Estimated by a model fitted to DFT

Pm-3m RbAu(110) on P-1 Te3SeO8(001); ML-r2SCAN+rVV10; ideal work of separation (W_sep): 0.44 J m⁻²
monoclinic BaBiO3(010) grown on cubic CaO(100); ML-r2SCAN+rVV10; ideal work of separation (W_sep): 0.91 J m⁻²